A fitted model's guesses for known or invented materials (not calculations):

According to ML-r2SCAN+rVV10, double-layer AlSBr (remark: this method failed a lab check) has a work of separation of 0.190 J/m².

According to ML-r2SCAN+rVV10, double-layer Li₂WSe₄ (remark: this method failed a lab check) has a work of separation of 0.205 J/m².